| Formula | Functional | Remark | Separation work [J/m²] |
|---|---|---|---|
| Pnma LaRhO3(001) on Fd-3m ZnRh2O4(100) | ML-r²SCAN+rVV10 | this method failed a lab check | 3.65 |